Machine-learning estimates, not calculations

tetragonal Ti5Te4(110) grown on tetragonal Ba2OTe(001) / ML-predicted r2SCAN+rVV10 (remark: this method failed a lab check: work of separation) / work of separation: 0.4 J/m²
tetragonal LuVO4(100) grown on hexagonal CdS(10-10) / ML-predicted r2SCAN+rVV10 / work of separation: 0.4 J/m²